{"formula": "triclinic Ga17O21N3", "sg": "P1", "case": "vacancy on the nitrogen sublattice", "xc": "ML-r2SCAN with HSE06 band edges", "remark": "further charges may be stable", "(+/0) CTL above the VBM [eV]": 3.58}
{"formula": "TlTaS3", "sg": "Pnma", "case": "Ca on Ta's site", "xc": "ML-HSE06 hybrid DFT", "remark": "further charges may be stable", "(+/0) CTL above the VBM [eV]": 0.28}